Surrogate-model predictions

Within ML-r2SCAN+rVV10, the Be(0001) (P6₃/mmc)/MnPt(110) (P4/mmm) interface is found to have a work of separation of 3.8 J/m².

a Pd(111) coating on C(001) (diamond structure) was studied in ML-r2SCAN+rVV10 (remark: this method failed its lab check), where its work of separation equals 3.8 J/m².

Within ML-r2SCAN+rVV10, the Ti(101̄0) (P6₃/mmc)/Mo₂B(101) (I4/mcm) interface is found to have a work of separation of 5.2 J/m².

the W(100) (Im3̄m)/Sn(100) (I4₁/amd) interface was studied in ML-r2SCAN+rVV10, where its work of separation equals 3.6 J/m².

Within ML-r2SCAN+rVV10, the InN(112̄0) (P6₃mc)/BaZrN₂(001) (P4/nmm) interface is found to have a work of separation of 1.9 J/m².

Within ML-r2SCAN+rVV10, Im-3m W(110) on R-3 CaSnF6(01-12) (remark: this method failed a lab check: work of separation) is found to have a work of separation of 0.7 J/m².

Within ML-r2SCAN+rVV10, Pnma HfSi(210) on R-3c NdAlO3(01-12) (remark: this method failed a lab check: work of separation) is found to have a work of separation of 1.7 J/m².

P-3m1 ZrS2(0001) on Pn-3m SiC2N4(111) was studied in ML-r2SCAN+rVV10, where its work of separation equals 0.4 J/m².

the MgH₂(101) (P4₂/mnm)/YAlO₃(110) (Pnma) interface was studied in ML-r2SCAN+rVV10, where its work of separation equals 1.6 J/m².

Within ML-r2SCAN+rVV10, the MgI₂(0001) (P3̄m1)/BaGeO₃(001) (P2₁2₁2₁) interface is found to have a work of separation of 0.2 J/m².

Within ML-r2SCAN+rVV10, the LiPd(101̄1) (P6̄m2)/Ni(110) (Fm3̄m) interface is found to have a work of separation of 3.2 J/m².

the NbN(101̄1) (P6̄m2)/B₁₃C₂(0001) (R3̄m) interface was studied in ML-r2SCAN+rVV10, where its work of separation equals 3.9 J/m².